These calculated values have been blurred a little, so none is exact.

In the case of Hf on Si's site next to interstitial Li in alpha-quartz SiO2 (P3221), the complex binding energy (positive if bound) for neutral pair from neutral constituents from approximate HSE06 is 1.07 eV.
With approximate HSE06, the complex binding energy (positive if bound) for neutral pair from neutral constituents for Fe on Ga's site next to interstitial N in wurtzite GaN (P63mc) is about 1.0 eV.
Modelling interstitial hydrogen adjacent to an oxygen monovacancy in MgO (No. 225) (remark: the atom fills the vacancy) with approximate HSE06, one finds that the complex binding energy (positive if bound) for neutral pair from neutral constituents is about 3.1 eV.
The complex binding energy (positive if bound) for neutral pair from neutral constituents for a boron monovacancy adjacent to silicon at the arsenic position in cubic BAs, according to approximate HSE06, is about 1.01 eV.
The approximate HSE06 functional places the complex binding energy (positive if bound) for neutral pair from neutral constituents for selenium at the arsenic position adjacent to beryllium at the gallium position in zincblende GaAs (No. 216) at about 1.7 eV.
The short answer is that the approximate HSE06 complex binding energy (positive if bound) for neutral pair from neutral constituents for interstitial hydrogen adjacent to aluminum at the zinc position in zincblende ZnTe is 2.75 eV.
When magnesium at the hafnium position adjacent to lanthanum at the hafnium position in monoclinic HfO2 (remark: the host may rearrange around La_Hf–Mg_Hf(0)) is treated with approximate HSE06, the complex binding energy (positive if bound) for neutral pair from neutral constituents is 1.21 eV.
The approximate HSE06 complex binding energy (positive if bound) for neutral pair from neutral constituents for S on P's site next to a vacancy of Ga in zinc-blende GaP (F-43m) (remark: v_Ga can rearrange into a lower defect) is 3.2 eV.
With exchange and correlation described by approximate HSE06, the complex binding energy (positive if bound) for neutral pair from neutral constituents for interstitial nitrogen adjacent to fluorine at the carbon position in 4H-SiC (remark: F_C–N_i can rearrange into a lower defect; N_i can rearrange into a lower defect) is about 3.7 eV.
The complex binding energy (positive if bound) for neutral pair from neutral constituents that approximate HSE06 assigns to Cd on Ga's site next to Mg on Ga's site in wurtzite GaN (P63mc) is 0.18 eV.
The approximate HSE06 number for the complex binding energy (positive if bound) for neutral pair from neutral constituents of Si on Hf's site next to Sr on Hf's site in HfZrO4 (Pc, an ordered alloy) (remark: the host may rearrange around Si_Hf–Sr_Hf(0)) is about 1.51 eV.
When tin at the gallium position adjacent to aluminum at the gallium position in InGaZnO4 (No. 10, alloy with ordered site occupancy) is treated with approximate HSE06, the complex binding energy (positive if bound) for neutral pair from neutral constituents is 0.22 eV.
We consider interstitial hydrogen adjacent to lanthanum at the hafnium position in polar orthorhombic HfO2 (No. 29), for which the approximate HSE06 complex binding energy (positive if bound) for neutral pair from neutral constituents is about 4.90 eV.
In approximate HSE06, the complex binding energy (positive if bound) for neutral pair from neutral constituents associated with a sulfur monovacancy adjacent to aluminum at the zinc position in zincblende ZnS (No. 216) is about 1.0 eV.
For In on Si's site next to interstitial Si in diamond cubic Si (Fd-3m), the approximate HSE06 complex binding energy (positive if bound) for neutral pair from neutral constituents is 1.8 eV.
The entry for nitrogen at the oxygen position adjacent to fluorine at the oxygen position in tetragonal GeO2 records the approximate HSE06 complex binding energy (positive if bound) for neutral pair from neutral constituents as 2.0 eV.
Within the approximate HSE06 approximation, the complex binding energy (positive if bound) for neutral pair from neutral constituents for an arsenic monovacancy adjacent to tin at the gallium position in zincblende GaAs (remark: Sn_Ga–v_As can rearrange into a lower defect; v_As can rearrange into a lower defect) takes the value 1.16 eV.
